Crystal & Space group & Case & Theory & Remark & Transition level ε(0/-1) measured from the VBM [eV] \\
\hline
MgCdSn2P4 & P-3 & P vacancy & ML-hybrid DFT (HSE06) & further charges may be stable & 0.9 \\
O₇SrV₂Zn & P2₁/c & Zn-on-Sr antisite defect (Zn_Sr) & ML-DD-RSH-CAM & further charges may be stable & 5.0 \\
AgGaSSe & Cc & Ag vacancy (V_Ag) & ML-r²SCAN with HSE06 band edges & further charges may be stable & 0.1 \\
Ca₅MgTe₆ & C2/m & Li replacing Mg (Li_Mg) & ML-DD-RSH-CAM & further charges may be stable & 0.0 \\
AuRbSe & Cmcm & N replacing Se (N_Se) & ML-r²SCAN+rVV10 with HSE06 band edges & further charges may be stable & 1.8 \\
lithium niobite (LiNbO₂) & - & F replacing O (F_O) & ML-hybrid DFT (HSE06) & further charges may be stable & 1.6 \\
ZnSe & P63mc & Se on Zn's site & ML-DD-RSH-CAM & further charges may be stable & 2.2 \\
BaBe3Te4 & P-1 & K on Ba's site & ML-hybrid DFT (HSE06) & further charges may be stable & 0.1 \\
O₁₄Sc₆Sr₅ & P2₁/c & N replacing O (N_O) & ML-hybrid DFT (HSE06) & further charges may be stable & 1.9 \\
FO₃PSn & P2₁/c & In replacing Sn (In_Sn) & ML-hybrid DFT (HSE06) & further charges may be stable & 1.9 \\
CuInMg₂Se₄ & Cm & Se interstitial (Seᵢ) & ML-DD-RSH-CAM & further charges may be stable & 1.7 \\
MoS₂Se₂W & P6̄m2 & Se vacancy (V_Se) & ML-r²SCAN with HSE06 band edges & further charges may be stable & 1.2 \\
Lu₂O₃ & C2/m & N replacing O (N_O) & ML-r²SCAN with HSE06 band edges & further charges may be stable & 2.0 \\
ordered Ga₀.₂₅Al₀.₇₅As & P4̄3m & As vacancy (V_As) & ML-r²SCAN with HSE06 band edges & further charges may be stable & 1.2 \\
FeGdO₃ & R3̄c & Gd-on-Fe antisite defect (Gd_Fe) & ML-hybrid DFT (HSE06) & further charges may be stable & 3.7 \\
H₆InO₁₂Sc₃Y₆ & P4̄3n & Al replacing Sc (Al_Sc) & ML-DFT (r2SCAN) & further charges may be stable & 4.5 \\
HfO₄Si & I4₁/amd & Al replacing Hf (Al_Hf) & ML-hybrid DFT (HSE06) & further charges may be stable & 0.7 \\
CaO₂ & C2/c & C replacing O (C_O) & ML-hybrid DFT (HSE06) & further charges may be stable & 3.8 \\
La2Mo3O12 & Pbcn & interstitial H & ML-DD-RSH-CAM & further charges may be stable & 6.7 \\
As₂BCs₃ & C2/c & Sr replacing Cs (Sr_Cs) & ML-hybrid DFT (HSE06) & further charges may be stable & 2.0 \\
AuCuS₂Se₂ & P2₁/m & P replacing S (P_S) & ML-r²SCAN+rVV10 with HSE06 band edges & further charges may be stable & 0.2 \\
BiFeO₃ & R3c & N replacing O (N_O) & ML-hybrid DFT (HSE06) & further charges may be stable & 1.3 \\
Cs2NaErF6 & Fm-3m & interstitial Er & ML-hybrid DFT (HSE06) & further charges may be stable; 4f levels left out & 8.6 \\
Ga₂KRbSi₂ & P2₁/m & Si vacancy (V_Si) & ML-DFT (r2SCAN) & further charges may be stable & 0.5 \\